# Machine-learning estimates for materials that may not exist (not calculations)

Crystal	Space group	System	Theory	Remark	Result
Mg$_{12}$Ca$_4$BiAs$_3$Te$_{10}$	R$\bar{3}$m	neutral vacancy on the tellurium sublattice, Te-rich growth conditions	ML-r2SCAN+rVV10	-	energy of formation 4.29 eV
PbHfO$_3$/KTaO$_3$ (substrate: SrTiO$_3$(001))	-	-	an ML model of a dielectric-dependent hybrid+SOC	this method failed a lab check	CBO (KTaO$_3$ − PbHfO$_3$) -0.28 eV
Cs$_{16}$Sr$_2$Ni$_9$As$_2$O$_{40}$	C2	-	ML-r2SCAN+U	-	ΔH$_f$ -1.39 eV/atom
TaSe5	Cmcm	-	ML-r2SCAN+rVV10, from the Fermi surface	-	directionally averaged Drude plasma energy 3.43 eV
Na$_2$GdTl$_3$Pd$_3$O$_9$	Cm	-	ML-r2SCAN and HSE06	-	static ε$_r$ 18.2
Al$_6$CoCu$_2$Ag$_5$	P6$_3$/mcm	-	ML-DFT-r2SCAN	-	predicted band gap 0.00 eV
Sc$_2$Si$_4$Sn	P4/nmm	-	ML-DFT-r2SCAN	-	ΔH$_f$ -0.38 eV/atom
film of cubic CdS(100) on PtAs$_2$(100)	-	-	ML-r2SCAN+rVV10 with HSE06 band edges	-	VBO (CdS − PtAs$_2$) -1.28 eV
Pd$_4$Se(001)/Ta$_2$Se(001) junction	-	-	ML-r2SCAN+rVV10	this method failed a lab check	work per unit area to separate the interface into two free surfaces 1.56 J/m^2
NdMg$_2$(111)/LaZn(111) junction	-	-	ML-r2SCAN+rVV10	this method failed a lab check	work per unit area to separate the interface into two free surfaces 2.00 J/m^2
SrZrO3/SrSnO3 on PbZr0.25Ti0.75O3(001)	-	-	an ML model of a dielectric-dependent hybrid+SOC	this method failed a lab check	CBO (SrSnO$_3$ − SrZrO$_3$) -1.72 eV
Pt(001)/MoB(112)	-	-	ML-r2SCAN+rVV10	this method failed a lab check	reversible work per unit area to separate the interface into two free surfaces 4.70 J/m^2